A fitted model's guesses for known or invented materials (not simulated directly).

We ran ML-r2SCAN on orthorhombic Th3Ti34SeN40 in No. 63 and found that its colour CIELAB (L*) is 60.
We ran ML-r2SCAN on rhombohedral Ba2MgGa6Si in No. 166 and found that its colour CIELAB (L*) is 83.
When Mn5Zn18Ga3Ni10 in P4/mmm is calculated with ML-r2SCAN, the colour CIELAB (L*) is 79.
We ran ML-r2SCAN on SrRuSi in P4/nmm and found that its colour CIELAB (L*) is 67.
When AgCo4 in I4/m is calculated with ML-r2SCAN, the colour CIELAB (L*) is 82.
We ran ML-r2SCAN on hexagonal Ta2Fe3Ga in No. 194 and found that its colour CIELAB (L*) is 80.
We ran ML-r2SCAN on TiTaC3 in Cm and found that its colour CIELAB (L*) is 74.
When NbW3Mo8 in Cmmm is calculated with ML-r2SCAN, the colour CIELAB (L*) is 81.
When monoclinic ScAg5Se4 in No. 12 is calculated with ML-r2SCAN, the colour CIELAB (L*) is 67.
When orthorhombic Pd6Cu5P in No. 71 is calculated with ML-r2SCAN, the colour CIELAB (L*) is 81.
We ran ML-r2SCAN on YBe3Zn2RhAu4 in P21/c and found that its colour CIELAB (L*) is 83.
When orthorhombic Ca2Al in No. 63 is calculated with ML-r2SCAN, the colour CIELAB (L*) is 81.
When tetragonal Mg4AuAl3 in No. 123 is calculated with ML-r2SCAN, the colour CIELAB (L*) is 92.
When tetragonal Y2VZr9 in No. 123 is calculated with ML-r2SCAN, the colour CIELAB (L*) is 80.
When PdHf2Ag2 in Cmcm is calculated with ML-r2SCAN, the colour CIELAB (L*) is 77.
We ran ML-r2SCAN on TiNiPtZn in I-4m2 and found that its colour CIELAB (L*) is 79.
When tetragonal WFeRhZn in No. 119 is calculated with ML-r2SCAN, the colour CIELAB (L*) is 79.
We ran ML-r2SCAN on tetragonal CaPdZnTi2 in No. 119 and found that its colour CIELAB (L*) is 78.
We ran ML-r2SCAN on orthorhombic SrPt2Ga5 in No. 71 and found that its colour CIELAB (L*) is 83.
We ran ML-r2SCAN on Zr16CoSi7 in I422 and found that its colour CIELAB (L*) is 76.
We ran ML-r2SCAN on monoclinic Sc2Ta3C4 in No. 12 and found that its colour CIELAB (L*) is 73.
We ran ML-r2SCAN+rVV10 on cubic PmSe in No. 225 and found that its colour CIELAB (L*) is 77.
We ran ML-r2SCAN on orthorhombic Ta6Nb6V3RhW8 in No. 63 and found that its colour CIELAB (L*) is 80.
We ran ML-r2SCAN on tetragonal BaSc4Ga5 in No. 123 and found that its colour CIELAB (L*) is 80.
When tetragonal Nb5Ta4Ir in No. 123 is calculated with ML-r2SCAN, the colour CIELAB (L*) is 81.
When V2NiMo3P2 in C222 is calculated with ML-r2SCAN+rVV10, the colour CIELAB (L*) is 81.
When tetragonal Nd2MgGe2 in No. 127 is calculated with ML-r2SCAN, the colour CIELAB (L*) is 75.
We ran ML-r2SCAN+rVV10 on orthorhombic Zr3Te in No. 38 and found that its colour CIELAB (L*) is 79.
When tetragonal Mg2TiPd9 in No. 123 is calculated with ML-r2SCAN, the colour CIELAB (L*) is 84.
We ran ML-r2SCAN on Ir5Co2Si in Pbam and found that its colour CIELAB (L*) is 85.
When orthorhombic CaYIrAu in No. 38 is calculated with ML-r2SCAN, the colour CIELAB (L*) is 79.
When orthorhombic Ba2Pd2Mg in No. 71 is calculated with ML-r2SCAN, the colour CIELAB (L*) is 73.